Surrogate-model predictions

Within estimated HSE06, the Mg_Zn-F_i pair in wurtzite ZnO is found to have a binding energy (positive if they attract) (Mg_Zn(0) + F_i(+1) → Mg_Zn–F_i(+1)) of 0.23 eV.

Within estimated HSE06, C_O with a neighbouring V_O with charge -2 in SnO (tetragonal) is found to have an activation energy for migration of 2.09 eV.

Be at an interstitial site next to vanadium at an interstitial site in quartz (SiO2) [P3221, #154] was studied in ML-predicted HSE06, where its pairing energy for Be_i (q = 0) + vanadium_i (q = 0) ⇌ (Be_i–vanadium_i) (q = 0) (positive means attraction) equals 0.91 eV.

Within ML-estimated HSE06, interstitial Cl next to interstitial F in bixbyite Y2O3 (remark: shallow levels aren't counted) is found to have a +1/0 ionization level above the VBM of 1.31 eV.

C(i) carrying total charge +2 in Si (diamond-cubic) was studied in surrogate r2SCAN, where its migration barrier equals 0.83 eV.

Interstitial rhenium diffusion in LaAlO3 [R-3c] (rhombohedral, charge +2) was studied in ML-predicted r2SCAN, where its migration barrier equals 2.71 eV.

Within ML-estimated HSE06, a complex of a Si_Hf substitution and a tellurium atom occupying an oxygen site in HfZrO4 [Pc] (an ordered alloy) is found to have a binding energy (positive if they attract) (Si_Hf(+1) + Te_O(+6) + h⁺ → Si_Hf–Te_O(+8)) of 2.63 eV.

Within estimated HSE06, In on the Si sublattice in the first coordination shell of one Be atom in place of a host C atom in 4H-SiC [P63mc] is found to have an association energy for Be_C(0) + In_Si(-1) → Be_C–In_Si(-1) of 1 eV.